Output of a DFT surrogate for materials that may not exist (not calculations)

ML-r²SCAN predicts that Mg₂AsN₃ (Imm2) (temperature: 300) has a mean lattice thermal conductivity with one isotope of each element at 300 K by the Boltzmann equation in r2SCAN of 65 W/(m K).
ML-r²SCAN gives Hf9Ta3Nb4N16 (Pm-3m) a shear modulus of 152 GPa.
ML-r2SCAN+rVV10 gives Bi8Sb3Se9S4 (R3m) an estimated band gap of 0.00 eV.
ML-r²SCAN gives a neutral Te vacancy in Bi3GaTe2 (Imm2) (Te-rich) a formation energy of 1.60 eV.